rhenium diboride-type ReB2(10−10) with a K(110) overlayer
functional: ML-r2SCAN+rVV10
remark: this method failed a lab check
work of separation: 1.41 J/m²

C3FeN3Sr3 in No. 176
functional: ML-r²SCAN
mean lattice thermal conductivity with one isotope of each element at 300 K by the Boltzmann equation in r2SCAN: 2.42 W/(m K)